| compound | symmetry | theory | remark | predicted bandgap [eV] |
|---|---|---|---|---|
| triclinic MoGdCa2O6 | P1 | ML-HSE06 hybrid DFT | - | 1.74 |
| Zn4TeS3 | Pmm2 | ML-GW (G₀W₀@HSE06) | - | 2.62 |
| tetragonal K4SiTe4 | P42/nmc | ML-HSE06 hybrid DFT | - | 2.24 |
| Rb6SrTl3Ga4S15 | P-1 | ML-HSE06 hybrid DFT | - | 1.05 |
| monoclinic RuHgCu2Se4 | P21/c | ML-HSE06 hybrid DFT | - | 0.06 |
| tetragonal Zn7CdMg24O32 | P-42m | ML-DD-r²SCANH with spin-orbit coupling | - | 5.72 |
| Mn9AlSn5Bi4 | R-3m | ML-HSE06 hybrid DFT | - | 0.00 |
| triclinic Th2Sr2NaSi7Br12 | P-1 | ML-HSE06 hybrid DFT | - | 0.74 |
| Pr3Sc2Ga3O12 | P31m | ML-HSE06 hybrid DFT | 4f levels left out | 5.24 |
| triclinic HgKCl4 | P-1 | ML-HSE06 hybrid DFT | - | 2.62 |
| hexagonal Zn2CsSbH2 | P63/m | ML-HSE06 hybrid DFT | - | 2.02 |
| Na3InCr2S6 | C2/m | ML-HSE06 hybrid DFT | - | 2.76 |
| orthorhombic SnGaNa2 | Fmmm | ML-HSE06 hybrid DFT | - | 0.00 |
| monoclinic NpSrRb2S4 | P2/m | ML-HSE06 hybrid DFT | - | 2.36 |
| B8H10Br4O2 | P21/c | ML-HSE06 hybrid DFT | - | 5.26 |
| triclinic Bi2K3FrCl20 | P1 | ML-HSE06 hybrid DFT | - | 3.41 |
| monoclinic GeP2O5F4 | P21/m | ML-HSE06 hybrid DFT | - | 6.74 |
| monoclinic Hf2N2Po | P21/m | ML-DD-RSH-CAM with spin-orbit coupling | - | 1.17 |
| Rb2La4CdB10O23 | Pnma | ML-HSE06 hybrid DFT | - | 6.01 |
| SrHfSnS4 | Pnma | ML-DD-RSH-CAM | - | 1.68 |
| trigonal SnIn2CdP4 | P321 | ML-HSE06 hybrid DFT | - | 1.08 |
| orthorhombic MoRb2F6 | Pbcn | ML-HSE06 hybrid DFT | - | 2.35 |
| nalipoite (Li2NaPO4) | - | ML-HSE06 hybrid DFT | - | 7.22 |
| orthorhombic AgLaBaTeS2 | Cmcm | ML-HSE06 hybrid DFT | - | 2.00 |
| cubic Ni2Yb2O7 | Fd-3m | ML-HSE06 hybrid DFT | - | 1.96 |
| hexagonal Al2AsSb | P6322 | ML-HSE06 hybrid DFT | - | 1.07 |
| (NO2)SbF6 | Cmmm | ML-HSE06 hybrid DFT | - | 5.97 |
| tetragonal Cu2CaGeSe4 | I-42m | ML-HSE06 hybrid DFT | - | 1.68 |
| triclinic RuCoCa2Se6 | P-1 | ML-HSE06 hybrid DFT | - | 0.00 |
| triclinic NiSr2TeO6 | P-1 | ML-HSE06 hybrid DFT | - | 3.90 |
| monoclinic WIn24Sb7Te24 | Cm | ML-HSE06 hybrid DFT | - | 0.56 |
| SrIn2Se4 | Pnma | ML-HSE06 hybrid DFT | - | 1.62 |